Output of a DFT surrogate (not calculations).

TiYAgAl (331) [F-43m] by ML-r²SCAN → surface energy per unit area 1.39 J/m2
β-Ga<sub>2</sub>O<sub>3</sub>/β-(Al<sub>0.125</sub>Ga<sub>0.875</sub>)<sub>2</sub>O<sub>3</sub> interface grown on β-Ga<sub>2</sub>O<sub>3</sub>(010) by an ML model of a dielectric-dependent hybrid + SOC (remark: this method failed a lab check) → barrier height for holes going from β-Ga<sub>2</sub>O<sub>3</sub> to β-Al<sub>0.25</sub>Ga<sub>1.75</sub>O<sub>3</sub> -0.03 eV
Ba<sub>3</sub>AsS [P2<sub>1</sub>/m], neutral sulfur vacancy, S-rich by ML-r²SCAN → energy of formation 5.12 eV
Si0.4375Ge0.5625/Si0.09375Ge0.78125Sn0.125 on Ge(110) by ML-HSE06 + SOC (remark: this method failed a lab check) → barrier height for holes going from Si<sub>0.4375</sub>Ge<sub>0.5625</sub> to Si<sub>0.09375</sub>Ge<sub>0.78125</sub>Sn<sub>0.125</sub> -0.46 eV
MgIn<sub>2</sub>S<sub>4</sub> (102) [I-42m] by ML-r²SCAN+rVV10 → valence band maximum below the vacuum level 6.49 eV
YAg–ZnO (000-1) interface by ML-r²SCAN with HSE06 band edges (remark: this method failed a lab check) → n-type barrier height -0.11 eV
BiOI (001) [P4/nmm]/CeO<sub>2</sub> (111) [Fm-3m] junction by ML-r²SCAN+rVV10 with HSE06 band edges → barrier height for holes going from BiOI to CeO<sub>2</sub> -0.06 eV
Cs4Ba3Rh(CO3)4SF3 [Pmm2], (021) surface by ML-r²SCAN+rVV10 → surface energy per unit area 0.43 J/m2
amorphous Fe<sub>55</sub>In<sub>31</sub>B<sub>14</sub> alloy by ML-r²SCAN (remark: a learned potential made the glass; the modulus is about 15% above a fully relaxed glass's) → Young's modulus 85 GPa
SrMgGe<sub>6</sub> [P4/mmm] by ML-r²SCAN → E<sub>f</sub> -0.08 eV atom⁻¹
Y2HfN3 [I4/mmm], neutral Y vacancy, Y-rich by ML-r²SCAN → energy of formation 2.97 eV
Sc4CoRu2In [R-3m], (0001) surface by ML-RPBE → DFT-RPBE adsorption energy E<sub>ads</sub> of O -2.10 eV
MgTiTeO<sub>6</sub> [P312], titanium antisite on the magnesium site by ML-HSE06 (remark: further charges may be stable) → donor level (+/0) above E<sub>v</sub> 3.61 eV
Si<sub>2</sub>MoN<sub>4</sub> [R3m] by ML-r²SCAN → modulus of rigidity (G) 75 GPa
Pd5Se4 [P21/c], (001) surface by ML-r²SCAN → adsorption energy E<sub>ads</sub> of H at the r2SCAN level -0.02 eV
La<sub>2</sub>AlSi (001) [Amm2] by ML-r²SCAN → surface energy per unit area 0.63 J/m2
SrPdSi (210) [P2<sub>1</sub>3] by ML-r²SCAN → surface energy per unit area 1.10 J/m2
MgTa4VO12 [P1] by ML-r²SCAN+U and HSE06 → static dielectric constant 22.1
Ag<sub>3</sub>Mg<sub>2</sub>P<sub>5</sub>O<sub>16</sub> [P2/c] by ML-r²SCAN → m<sub>e</sub>* 0.55 m_e
HfZn<sub>2</sub>–Si (110) interface by ML-r²SCAN → interface energy 0.46 J/m2
CsAgS (100) [Cmcm] by ML-r²SCAN+rVV10 → valence band maximum below the vacuum level 4.11 eV
a-Ge<sub>56</sub>Si<sub>11</sub>S<sub>33</sub> by ML-r²SCAN+rVV10 (remark: a learned potential made the glass) → Young's modulus 55 GPa
amorphous S67Mg33 oxide by an ML model of a learned potential → ρ 2.89 g/cc
AuPO<sub>4</sub> (312) [I-4] by ML-r²SCAN → surface energy per unit area 0.88 J/m2
Sr<sub>2</sub>InSn<sub>4</sub> [P2<sub>1</sub>/m] by ML-PBEsol → bulk modulus K 38.1 GPa
Sr<sub>2</sub>Ag<sub>4</sub>Al<sub>3</sub>Ge [P-4m2] by ML-r²SCAN → E<sub>f</sub> -0.26 eV atom⁻¹
SrCu [Pnma] by ML-r²SCAN → E<sub>f</sub> -0.04 eV atom⁻¹
YZn<sub>2</sub>Al<sub>2</sub>Ge<sub>2</sub> [P-3m1] by ML-r²SCAN → intrinsic resistivity at 300 K 17.8 μΩ cm
ZrSiSe/PtTe<sub>2</sub> monolayer by ML-r²SCAN+rVV10 → work of separation without relaxation 0.32 J/m2
Sc<sub>2</sub>RhIn [P2<sub>1</sub>/m] by ML-r²SCAN → ω<sub>p</sub> 3.12 eV
amorphous 76.7SnO<sub>2</sub>·19.7ZnO·3.6Ga<sub>2</sub>O<sub>3</sub> by ML-r²SCAN with HSE06's shift (remark: a learned potential made the glass; this method failed a lab check) → estimated Tauc optical gap 2.20 eV
amorphous 58.2ZnO·36ZrO<sub>2</sub>·5.8Sc<sub>2</sub>O<sub>3</sub> by ML-r²SCAN (remark: a learned potential made the glass) → static relative permittivity ε<sub>r</sub> 18.5